Calculated results with some random noise added

compound	symmetry	system	method	remark	result
baddeleyite-type hafnium(IV) oxide	-	hydrogen in an interstitial position adjacent to hydrogen in an interstitial position	approximate hybrid DFT (HSE06)	-	binding energy (positive if they attract) (Fermi level at mid-gap) -0.4 eV
wurtzite gallium mononitride	-	carbon incorporated on the gallium sublattice adjacent to oxygen incorporated on the nitrogen sublattice	approximate hybrid DFT (HSE06)	-	transition level above valence band (+2/+1) 2.46 eV
bixbyite In2O3	Ia-3	vacancy of O next to a vacancy of O	approximate hybrid DFT (HSE06)	-	transition level above valence band (+4/+2) 1.97 eV
4H-carborundum	-	fluorine incorporated on the carbon sublattice adjacent to phosphorus incorporated on the carbon sublattice	approximate hybrid DFT (HSE06)	-	transition level above valence band (+1/0) 3.05 eV
baddeleyite (zirconium(IV) oxide)	-	chlorine incorporated on the oxygen sublattice adjacent to nitrogen incorporated on the oxygen sublattice	approximate hybrid DFT (HSE06)	the host may rearrange around Cl_O–N_O(+2)	transition level above valence band (+3/+2) 1.88 eV